# Neural-network predictions for materials that may not exist (not calculations)

LuAu2Al (space group Fm-3m), V_Au^{0}, Au-rich chemical potentials / ML-r²SCAN / formation energy E_f: 0.88 eV
SrCa2O3 (space group Immm), V_O^{0}, O-rich chemical potentials / ML-r²SCAN / formation energy E_f: 7.04 eV
ScHf2Ir9 (space group P4/mmm), V_Hf^{0}, Hf-rich chemical potentials / ML-r²SCAN / formation energy E_f: 6.07 eV
NaLiV6Sn2O18 (space group P-1), neutral V vacancy, V-rich / ML-r²SCAN / formation energy E_f: 7.29 eV